Surrogate-model predictions

Q: What does ML-predicted r2SCAN give for substitutional P on the Al sublattice diffusing with a Al vacancy in charge state -1 in AlAs (zinc-blende)?
A: The long-range migration barrier is 2.55 eV.

Q: What does ML-HSE06 give for Li occupying one In site in the first coordination shell of Be occupying one In site in zinc-blende InP (remark: shallow levels aren't counted)?
A: The 0/-1 level, VBM-referenced is 0.25 eV.

Q: What does surrogate HSE06 give for the Mn_Zn-V_Te pair in zinc-blende ZnTe (remark: shallow levels aren't counted)?
A: The energy of the +1/0 transition below the conduction band bottom is 1 eV.

Q: What does ML-predicted HSE06 give for arsenic replacing a germanium atom paired with phosphorus substituting for oxygen in rutile GeO2 in P42/mnm (remark: shallow levels aren't counted)?
A: The (+2/+1) level measured from the valence band maximum is 1.02 eV.

Task: estimate the ML-HSE06 result for the F_O-Se_O complex in wurtzite BeO in P63mc (remark: shallow levels aren't counted).
Answer: transition level above valence band (+2/+1) 1.27 eV

Task: estimate the surrogate HSE06 result for the Mn_i-Si_i complex in diamond cubic Si (remark: shallow levels aren't counted).
Answer: location of ε(0/-1) above the valence band edge 1.13 eV

Q: What does surrogate r2SCAN give for hydrogen hopping via vacancies in SiC in F-43m (3C, on C's site, paired with a vacancy of C, charge -1)?
A: The long-range migration barrier is 2.8 eV.

Q: What does surrogate HSE06 give for the F_P-Zn_Ga complex in zinc-blende GaP in F-43m?
A: The binding energy (positive if they attract) (between neutral defects) is 2 eV.

Task: estimate the surrogate HSE06 result for the nearest-neighbour pair of N on the Te sublattice and one Mg atom in place of a host Cd atom in zinc-blende CdTe in F-43m.
Answer: fixed-charge binding energy for Mg_Cd(0) + N_Te(-1) → Mg_Cd–N_Te(-1) 0.32 eV

Task: estimate the surrogate HSE06 result for the Ga_Ti-Ge_Ti complex in anatase TiO2 (remark: shallow levels aren't counted).
Answer: transition level above valence band (+1/0) 0.7 eV

Q: What does ML-predicted HSE06 give for Nb on Zr's site next to Nb on Zr's site in monoclinic ZrO2?
A: The binding energy (positive if they attract) (Nb_Zr(0) + Nb_Zr(0) → Nb_Zr–Nb_Zr(0)) is 0.12 eV.

Task: estimate the surrogate HSE06 result for the Si-on-B substitution and the C-on-B substitution on neighbouring sites in BN in F-43m (remark: shallow levels aren't counted).
Answer: thermodynamic +2/0 level above the valence band 4.04 eV

Q: What does ML-estimated HSE06 give for beryllium on the silicon site next to lanthanum replacing a hafnium atom in hafnon (HfSiO4) (remark: shallow levels aren't counted)?
A: The transition level above valence band (-2/-3) is 2.36 eV.

Task: estimate the ML-estimated HSE06 result for the complex formed by interstitial vanadium and interstitial O in monoclinic HfO$_{2}$ in P2$_{1}$/c.
Answer: E$_{b}$ for O$_\text{i}^{2-}$ + vanadium$_\text{i}^{+}$ -> (O$_\text{i}$-vanadium$_\text{i}$)$^{-}$ (energy cost of separating the pair) 0.94 eV

Q: What does ML-predicted HSE06 give for a complex of a La_Ge substitution and a carbon atom at an interstitial site in germanium (remark: shallow levels aren't counted)?
A: The energy of the 0/-1 transition above the valence band top is 0.47 eV.

Task: estimate the ML-HSE06 result for Be on the Ga sublattice in the first coordination shell of the Cr interstitial in wurtzite GaN.
Answer: binding energy (positive if they attract) (Be_Ga(-1) + Cr_i(+1) → Be_Ga–Cr_i(0)) 1.42 eV

Q: What does surrogate HSE06 give for Ti on La's site next to interstitial F in A-type La2O3 (remark: shallow levels aren't counted)?
A: The -1/-2 thermodynamic level (from VBM) is 4.56 eV.

Task: estimate the surrogate HSE06 result for Si at a site normally held by B with the Mo_B substitutional defect as its nearest neighbour in zinc-blende BAs (remark: shallow levels aren't counted).
Answer: charge transition level (+2/+1) below the conduction band minimum 1.1 eV

Task: estimate the ML-HSE06 result for a C atom at an interstitial site next to a Fe_i interstitial in α-Al2O3 in R-3c.
Answer: binding energy (positive if they attract) (C_i(0) + Fe_i(+1) → C_i–Fe_i(+1)) 1.44 eV

Q: What does ML-predicted HSE06 give for Re substituting for Al paired with the O-on-N substitution at nearest-neighbour distance in wurtzite AlN (remark: shallow levels aren't counted)?
A: The 0/-1 thermodynamic level below the CBM is 0.68 eV.

Task: estimate the ML-HSE06 result for a nearest-neighbor pair of a N_i interstitial and I substituting for O in HfZrO4 in Pc (an ordered alloy).
Answer: stabilization energy of the pair in I_O(+1) + N_i(-1) → I_O–N_i(0) 0.46 eV

Task: estimate the estimated HSE06 result for the W_Ga-Fe_i complex in β-Ga2O3 in C2/m (remark: shallow levels aren't counted).
Answer: depth of the +1/0 level below the CBM 0.41 eV

Task: estimate the ML-predicted HSE06 result for Sb migration by the interstitial mechanism in ZnS in F-43m (zinc-blende, charge +1).
Answer: migration energy 0.74 eV

Q: What does estimated HSE06 give for the Li-on-Si substitution adjacent to Ta occupying one Si site in sinoite (Si2N2O)?
A: The binding energy (positive if they attract) (Li_Si(-1) + Ta_Si(+1) → Li_Si–Ta_Si(0)) is 1.78 eV.